Estimates from a network trained on simulations for materials that may not exist (not calculations)

Calculations on Sr2CoPdO5 in Cmc21 with ML-r2SCAN+U shifted to the HSE06 gap yield a predicted onset above band gap of 0.210 eV.
With ML-r2SCAN shifted to the HSE06 gap, we obtain for Dy3Ga5S12 in Ia-3d, no. 230 (remark: 4f levels left out) a predicted onset above band gap of 0.319 eV.
With ML-r2SCAN+U shifted to the HSE06 gap, we obtain for ZnNiP2O7 in P21/c a predicted onset above band gap of 0.087 eV.
Calculations on Mg3TeO6 in Pc with ML-r2SCAN shifted to the HSE06 gap yield a predicted onset above band gap of 0.358 eV.
Calculations on BaS3Ti in Pnma, no. 62 with ML-r2SCAN+rVV10 shifted to the HSE06 gap yield a predicted onset above band gap of 0.168 eV.
With ML-r2SCAN shifted to the HSE06 gap, we obtain for HfO4Pb in Cmmm, no. 65 a predicted onset above band gap of 0.610 eV.
With ML-r2SCAN+rVV10 shifted to the HSE06 gap, we obtain for LaMgRbTe3 in Cmcm, no. 63 a predicted onset above band gap of 0.237 eV.
With ML-r2SCAN+rVV10 shifted to the HSE06 gap, we obtain for CrPS3Se in C2/m, no. 12 a predicted onset above band gap of 0.274 eV.
With ML-r2SCAN shifted to the HSE06 gap+SOC, we obtain for Ba2BiAlS5 in Cmc21 a predicted onset above band gap of 0.224 eV.
With ML-r2SCAN+U shifted to the HSE06 gap, we obtain for H2NaNi3O12P3 in C2/c, no. 15 a predicted onset above band gap of 0.125 eV.
With ML-r2SCAN+U shifted to the HSE06 gap, we obtain for Cr(BF4)2 in C2/m a predicted onset above band gap of 1.100 eV.
With ML-r2SCAN+U shifted to the HSE06 gap, we obtain for F29In4LaMnPb6 in P-1, no. 2 a predicted onset above band gap of 0.962 eV.
Calculations on BeBi2Cs6Te in R-3m, no. 166 with ML-r2SCAN shifted to the HSE06 gap+SOC yield a predicted onset above band gap of 0.453 eV.
With ML-r2SCAN+rVV10 shifted to the HSE06 gap, we obtain for ordered Ba0.75Ca0.25O in Cmmm, no. 65 a predicted onset above band gap of 0.357 eV.
With ML-r2SCAN shifted to the HSE06 gap, we obtain for Cl4K4Na6O3 in Imma, no. 74 a predicted onset above band gap of 0.145 eV.
Calculations on Al2O6SnZn in P21, no. 4 with ML-r2SCAN+rVV10 shifted to the HSE06 gap yield a predicted onset above band gap of 0.204 eV.
With ML-r2SCAN shifted to the HSE06 gap, we obtain for AsBa2LaO6 in Fm-3m, no. 225 a predicted onset above band gap of 0.491 eV.
With ML-r2SCAN+U+rVV10 shifted to the HSE06 gap, we obtain for CrF6HgO2 in Cm, no. 8 a predicted onset above band gap of 0.050 eV.
With ML-r2SCAN+rVV10 shifted to the HSE06 gap, we obtain for As2Cs2PtS6 in P-3, no. 147 a predicted onset above band gap of 0.359 eV.
With ML-r2SCAN shifted to the HSE06 gap, we obtain for Si39C41 in P-4 a predicted onset above band gap of 1.925 eV.
Calculations on Ge6Bi3As3Se26 in I4/mmm with ML-r2SCAN shifted to the HSE06 gap+SOC yield a predicted onset above band gap of 0.253 eV.
With ML-r2SCAN shifted to the HSE06 gap, we obtain for Ba2O12RaY6 in P1, no. 1 a predicted onset above band gap of 0.313 eV.
Calculations on AlGaMgN4Sn in I-4, no. 82 with ML-r2SCAN shifted to the HSE06 gap yield a predicted onset above band gap of 0.012 eV.
Calculations on Ba6NpPa2S6Se12Tl9 in Cm, no. 8 with ML-r2SCAN+rVV10 shifted to the HSE06 gap yield a predicted onset above band gap of 0.349 eV.